## amorphous As₄₅Ge₂₈Te₂₇
ML-r²SCAN with HSE06's shift results
remark: a learned potential made the glass; this method failed a lab check
estimated Tauc gap: 0.6 eV

## amorphous Al₁₀In₆₄Sb₂₆
ML-r²SCAN with HSE06's shift results
remark: a learned potential made the glass; this method failed a lab check
estimated Tauc gap: 0.6 eV

## amorphous Ge₁₀Sb₁₃Se₁₇Te₆₀
ML-r²SCAN with HSE06's shift results
remark: a learned potential made the glass; this method failed a lab check
estimated Tauc gap: 0.7 eV

## amorphous Y₀.₆Ta₀.₄O₁.₉
ML-r²SCAN with HSE06's shift results
remark: a learned potential made the glass; this method failed a lab check
estimated Tauc gap: 5.0 eV

## amorphous SiAlOxNy (Si:Al = 83:17, O:N = 36:64)
ML-r²SCAN with HSE06's shift results
remark: a learned potential made the glass; this method failed a lab check
estimated Tauc gap: 5.0 eV

## amorphous Ba₅₆Ge₂₅Sb₁₉
ML-r²SCAN with HSE06's shift results
remark: a learned potential made the glass; this method failed a lab check
estimated Tauc gap: 1.6 eV

## amorphous Hf57Zr28Ba15 oxide
ML-r²SCAN with HSE06's shift results
remark: a learned potential made the glass; this method failed a lab check
estimated Tauc gap: 5.4 eV

## amorphous Ge31As12S57
ML-r²SCAN with HSE06's shift results
remark: a learned potential made the glass; this method failed a lab check
estimated Tauc gap: 1.9 eV

## amorphous La₀.₄₃Si₀.₂₆Ge₀.₁₉Al₀.₁₂O₁.₇₂₅
ML-r²SCAN with HSE06's shift results
remark: a learned potential made the glass; this method failed a lab check
estimated Tauc gap: 5.8 eV

## amorphous Al83Hf10B7 oxide
ML-r²SCAN with HSE06's shift results
remark: a learned potential made the glass; this method failed a lab check
estimated Tauc gap: 6.0 eV

## amorphous Hf₀.₉Ta₀.₀₆Si₀.₀₄O₂.₀₃
ML-r²SCAN with HSE06's shift results
remark: a learned potential made the glass; this method failed a lab check
estimated Tauc gap: 5.3 eV

## amorphous Al₄₁S₅₁Te₈
ML-r²SCAN with HSE06's shift results
remark: a learned potential made the glass; this method failed a lab check
estimated Tauc gap: 2.6 eV

## amorphous ZrScOxNy (Zr:Sc = 82:18, O:N = 76:24)
ML-r²SCAN with HSE06's shift results
remark: a learned potential made the glass; this method failed a lab check
estimated Tauc gap: 3.5 eV

## amorphous Si69B26P5 oxide
ML-r²SCAN with HSE06's shift results
remark: a learned potential made the glass; this method failed a lab check
estimated Tauc gap: 8.2 eV

## amorphous Hf98Si2 oxynitride with 50% N
ML-r²SCAN with HSE06's shift results
remark: a learned potential made the glass; this method failed a lab check
estimated Tauc gap: 3.2 eV

## amorphous Nb₀.₄B₀.₃₆Al₀.₁₉Si₀.₀₅O₁.₉₂₅
ML-r²SCAN with HSE06's shift results
remark: a learned potential made the glass; this method failed a lab check
estimated Tauc gap: 4.4 eV

## amorphous Ti64Li27Hf9 oxide
ML-r²SCAN with HSE06's shift results
remark: a learned potential made the glass; this method failed a lab check
estimated Tauc gap: 4.2 eV

## amorphous Cu67Si33 oxynitride with 23% N
ML-r²SCAN with HSE06's shift results
remark: a learned potential made the glass; this method failed a lab check
estimated Tauc gap: 3.4 eV

## amorphous S₀.₇₅P₀.₂₅
ML-r²SCAN with HSE06's shift results
remark: a learned potential made the glass; this method failed a lab check
estimated Tauc gap: 2.7 eV

## amorphous Sn₀.₅₇W₀.₂₆Ti₀.₁₇O₂.₂₆
ML-r²SCAN with HSE06's shift results
remark: a learned potential made the glass; this method failed a lab check
estimated Tauc gap: 3.7 eV

## amorphous Ta₀.₄Hf₀.₃₈Sr₀.₂₂O₁.₉₈
ML-r²SCAN with HSE06's shift results
remark: a learned potential made the glass; this method failed a lab check
estimated Tauc gap: 5.0 eV

## amorphous Ge₁₀P₃Se₈₇
ML-r²SCAN with HSE06's shift results
remark: a learned potential made the glass; this method failed a lab check
estimated Tauc gap: 1.6 eV

## amorphous TaTiOxNy (Ta:Ti = 69:31, O:N = 30:70)
ML-r²SCAN with HSE06's shift results
remark: a learned potential made the glass; this method failed a lab check
estimated Tauc gap: 2.9 eV

## amorphous W₀.₅₉La₀.₂₈Hf₀.₁₃O₂.₄₅
ML-r²SCAN with HSE06's shift results
remark: a learned potential made the glass; this method failed a lab check
estimated Tauc gap: 4.4 eV